| compound | space group | theory | result |
|---|---|---|---|
| rhombohedral KHg3Cd3GeSb3Te12 | R3 | ML-hybrid DFT (HSE06) | estimated band gap 1.4 eV |
| orthorhombic Y2Nb2Ga7NiPt | Amm2 | ML-r2SCAN, quasi-harmonic to first order | average linear CTE at room temperature (r2SCAN) 11 ppm/K |